Predictions of a model fitted to DFT:

ML-r²SCAN run on Ga1 Ni3 Sn2 in P6/mmm, #191, (112̄2) surface finished: work function = 4.5 eV
ML-r2SCAN+rVV10 with HSE06 band edges run on MoN(101̄0) on top of Ag₂BaSnS₄(010) (remark: this method failed a lab check) finished: electron barrier = 0.8 eV
ML-r2SCAN+rVV10 with HSE06 band edges run on Fm-3m Co(100) on I-4 ZnAl2Te4(100) (remark: this method failed a lab check) finished: electron barrier = 1.6 eV
ML-HSE06 with spin–orbit coupling run on Si0.40625Ge0.59375/Zn0.5Mg0.5S0.1875Se0.8125 on Ge(001) (remark: this method failed a lab check) finished: hole barrier from the first layer into the second = 1.8 eV
ML-r²SCAN run on Al1 Ga8 Ge1 In1 Zn1 in C2/m, #12 finished: bulk modulus = 58 GPa
ML-r²SCAN run on Cd₃Hf–a-ZrO₂ interface (remark: a learned potential made the glass; this method failed a lab check) finished: effective work function = 3.7 eV
ML-HSE run on Hf2Mo5O12 in Pmmn finished: predicted band gap = 1.7 eV
ML-r2SCAN+U run on Ca2 In1 Mo1 O9 U2 in C2/m, #12 finished: hole mass = 8 m_e
an ML model of a dielectric-dependent hybrid with spin–orbit coupling run on Y₀.₅Bi₀.₅Al₀.₂₅In₀.₇₅O₃/BaHfₓTi₁₋ₓO₃ (x = 0.75) grown on KNbO₃(001) (remark: this method failed a lab check) finished: hole barrier from the first layer into the second = 1.2 eV
ML-HSE run on SC4O4 in Ibam, C vacancy (remark: further charges may be stable) finished: transition level above valence band (0/-1) = 1.9 eV
ML-r2SCAN+U run on F4 Li2 Zn1 in P4₁22, #91 finished: bulk modulus = 67 GPa
ML-r2SCAN+rVV10 run on Pm-3m TmAu(110) on Fm-3m Na2Se(110), fit 3 (remark: this method failed a lab check) finished: work of separation = 0.9 J/m²
ML-r2SCAN+rVV10 run on Gd₃BiO₃(100) with a SrO(100) overlayer (remark: this method failed a lab check) finished: work of separation = 0.9 J/m²
ML-r²SCAN run on MoZr3 in P63/mmc (remark: without LO-TO splitting) finished: top optical phonon = 194 cm⁻¹
ML-HSE run on BaLiTeMoF7 in P1, (100) surface, from the bulk band edges finished: ionization potential = 6.6 eV
ML-r²SCAN run on Ta₃Ru–a-Al₂O₃ interface, with 7 interfacial O atoms per nm² (remark: a learned potential made the glass; this method failed a lab check) finished: effective work function = 4.3 eV
ML-r2SCAN with HSE06 band edges run on Ca1 Co1 F4 in I4₁/a, #88, point defect K(Ca), in the growth regime where the defect forms most readily (remark: further charges may be stable) finished: formation energy with Fermi level in mid gap = -0.7 eV
ML-HSE run on La2 O4 Pd1 in Ama2, #40, (010) surface, from the bulk band edges finished: ionization potential = 5.1 eV
ML-r2SCAN+U run on ScVO3 in Cmcm finished: shear modulus = 100 GPa
ML-r²SCAN run on La1 Sr1 Zn2 in Pbcm, #57 finished: bulk modulus = 35 GPa
ML-r2SCAN+rVV10 run on Cs1 F5 Pt1 in Pnma, #62 finished: predicted band gap = 2.0 eV
ML-r2SCAN+rVV10 with HSE06 band edges run on SrCN₂(011̄2)/Sr₄As₂O(101) interface finished: valence offset (film less substrate) = -2.2 eV
ML-r2SCAN+U run on F6 Mn1 Sb1 in Fm3̄m, #225, (111) surface, from the bulk band edges finished: ionization potential = 6.4 eV
ML-r²SCAN run on C3 Ca1 Pd5 in P1, #1 finished: energy of formation = -0.2 eV per atom